Approximate values: calculated results with some random noise added.

Here the segregation energy at the deepest site for La dissolved in W at 850 K is given by approximate r2SCAN meta-GGA as -3.48 eV.
The approximate r2SCAN meta-GGA result for the segregation energy at the deepest site of Te dissolved in Cu at 800 K is about -0.86 eV.
Note on Tl in hcp Co at 400 K: segregation energy at the deepest site with approximate r2SCAN meta-GGA is -0.79 eV.
With exchange and correlation described by approximate r2SCAN meta-GGA, the segregation energy at the deepest site for Sc in Rh at 450 K is about -0.46 eV.
For I dissolved in Ta at 650 K, approximate r2SCAN meta-GGA gives the segregation energy at the deepest site as about -1.3 eV.
For Pt dissolved in Ir at 450 K, we find the approximate r2SCAN meta-GGA segregation energy at the deepest site to be -0.51 eV.
Our approximate r2SCAN meta-GGA estimate of the segregation energy at the deepest site for Ga in Ag at 900 K is about -0.6 eV.
For the segregation energy at the deepest site of W dissolved in Pt at 750 K, approximate r2SCAN meta-GGA yields about -0.4 eV.
As for As dissolved in Al at 400 K, the segregation energy at the deepest site with approximate r2SCAN meta-GGA comes out at -0.6 eV.
For a system consisting of Cr dissolved in Mo at 550 K, the approximate r2SCAN meta-GGA segregation energy at the deepest site is -0.75 eV.
The table lists the approximate r2SCAN meta-GGA segregation energy at the deepest site for technetium in hexagonal close-packed cobalt at 400 K as about 0.12 eV.
Based on approximate r2SCAN meta-GGA, the segregation energy at the deepest site for ruthenium in hexagonal close-packed cobalt at 450 K is estimated at about -0.17 eV.
In the approximate r2SCAN meta-GGA description of Au in Rh at 600 K, the segregation energy at the deepest site is about -1.00 eV.
We consider fluorine in hexagonal close-packed cobalt at 550 K, for which the approximate r2SCAN meta-GGA segregation energy at the deepest site is about -1.0 eV.
